Properties predicted by machine learning for known or invented materials (not simulated directly):

[ML-r²SCAN] PbCaF4 (P4/mmm, no. 123), (1 1 2) facet, from the bulk band edges: E_vac − E_VBM = 6.87 eV